crystal & space group & method & result \\
\hline
Cu3Ga3Al & P3m1 & ML-r2SCAN, quasi-harmonic to first order & r2SCAN-calculated average linear thermal expansivity at T = 300 K 17.1 ppm/K \\
Y6CdFe2Bi2 & P4/mmm & ML-r2SCAN, quasi-harmonic to first order & r2SCAN-calculated average linear thermal expansivity at T = 300 K 12.7 ppm/K \\
YGa7N8 & Cm & ML-r2SCAN & average linear thermal expansion coefficient at 300 K 4.0 ppm/K \\
W3AlP4 & Pmmm & ML-r2SCAN & average linear thermal expansion coefficient at 300 K 6.5 ppm/K \\
Ba3Sb3Te4Se4 & P6/mmm & ML-r2SCAN, quasi-harmonic to first order & r2SCAN-calculated average linear thermal expansivity at T = 300 K 20.4 ppm/K \\
Pu4W3Rh & Pmmm & ML-r2SCAN, quasi-harmonic to first order & r2SCAN-calculated average linear thermal expansivity at T = 300 K 8.9 ppm/K \\
BaCaYInTe4 & P21/c & ML-r2SCAN & average linear thermal expansion coefficient at 300 K 15.7 ppm/K \\
Ba2BiCu4O8 & P4mm & ML-r2SCAN, quasi-harmonic to first order & r2SCAN-calculated average linear thermal expansivity at T = 300 K 12.4 ppm/K \\
Hf2Ni2Co4B & I4/mmm & ML-r2SCAN, quasi-harmonic to first order & r2SCAN-calculated average linear thermal expansivity at T = 300 K 8.9 ppm/K \\
MgZr3 & P-6m2 & ML-r2SCAN, quasi-harmonic to first order & r2SCAN-calculated average linear thermal expansivity at T = 300 K 9.0 ppm/K \\
ScW7Mo24 & Fm-3m & ML-r2SCAN, quasi-harmonic to first order & r2SCAN-calculated average linear thermal expansivity at T = 300 K 5.4 ppm/K \\
InNbMoO7 & Pca2_1 & ML-r2SCAN & average linear thermal expansion coefficient at 300 K 7.2 ppm/K \\
YTi4N5 & R-3c & ML-r2SCAN, quasi-harmonic to first order & r2SCAN-calculated average linear thermal expansivity at T = 300 K 8.4 ppm/K \\
Ca3SnBi3IrO11 & P-1 & ML-r2SCAN, quasi-harmonic to first order & r2SCAN-calculated average linear thermal expansivity at T = 300 K 8.3 ppm/K \\
MnHPO3·H2O & Cc & ML-r2SCAN, quasi-harmonic to first order & r2SCAN-calculated average linear thermal expansivity at T = 300 K 13.6 ppm/K \\
LaRhSi & P-62m & ML-r2SCAN, quasi-harmonic to first order & r2SCAN-calculated average linear thermal expansivity at T = 300 K 11.9 ppm/K \\
Cr2AuO6 & I-42d & ML-r2SCAN, quasi-harmonic to first order & r2SCAN-calculated average linear thermal expansivity at T = 300 K 5.9 ppm/K \\
Ba2Zr7O16 & R-3 & ML-r2SCAN & average linear thermal expansion coefficient at 300 K 7.4 ppm/K \\
CrGa & Pnma & ML-r2SCAN & average linear thermal expansion coefficient at 300 K 17.1 ppm/K \\
NiScGaO4 & P4_122 & ML-r2SCAN, quasi-harmonic to first order & r2SCAN-calculated average linear thermal expansivity at T = 300 K 5.9 ppm/K \\
Sc5As3Se2 & P-3m1 & ML-r2SCAN, quasi-harmonic to first order & r2SCAN-calculated average linear thermal expansivity at T = 300 K 11.4 ppm/K \\
ordered MgTe0.25Se0.5S0.25 & C2/c & ML-r2SCAN+rVV10, quasi-harmonic to first order & r2SCAN-calculated average linear thermal expansivity at T = 300 K 14.2 ppm/K \\
Sr7Mn5Co10O30 & P6_3 & ML-r2SCAN & average linear thermal expansion coefficient at 300 K 8.0 ppm/K \\
Np3Se4 & C2/m & ML-r2SCAN, quasi-harmonic to first order & r2SCAN-calculated average linear thermal expansivity at T = 300 K 11.7 ppm/K \\
NbCoBW & Cmme & ML-r2SCAN, quasi-harmonic to first order & r2SCAN-calculated average linear thermal expansivity at T = 300 K 5.9 ppm/K \\
Zr3Al3O8 & Cm & ML-r2SCAN, quasi-harmonic to first order & r2SCAN-calculated average linear thermal expansivity at T = 300 K 5.2 ppm/K \\
Ba2CoB6O12 & R-3 & ML-r2SCAN, quasi-harmonic to first order & r2SCAN-calculated average linear thermal expansivity at T = 300 K 11.1 ppm/K \\
PdTa & P6_3/mmc & ML-r2SCAN, quasi-harmonic to first order & r2SCAN-calculated average linear thermal expansivity at T = 300 K 8.1 ppm/K \\
LaSc3N4 & R3m & ML-r2SCAN, quasi-harmonic to first order & r2SCAN-calculated average linear thermal expansivity at T = 300 K 8.2 ppm/K \\
Y3Ag3SnS8 & R-3m & ML-r2SCAN+rVV10, quasi-harmonic to first order & r2SCAN-calculated average linear thermal expansivity at T = 300 K 16.3 ppm/K \\
vanadium(IV) oxide (VO2) & C2/m & ML-r2SCAN+rVV10 & average linear thermal expansion coefficient at 300 K 4.6 ppm/K \\
CaMg3PdAu2 & P63/m & ML-r2SCAN, quasi-harmonic to first order & r2SCAN-calculated average linear thermal expansivity at T = 300 K 16.5 ppm/K \\